Approximate values from a learned model for materials that may not exist

CaPdAs2O7 [Imma], native O interstitial (O_i)
functional: ML-DD-RSH-CAM
remark: further charges may be stable
charge-state transition level (-/0) referenced to the VBM: 1.76 eV

Al2AsP [P-4m2], substitutional C on the P site (CP)
functional: ML-r2SCAN with HSE06 band edges
remark: further charges may be stable
charge-state transition level (-/0) referenced to the VBM: 0.05 eV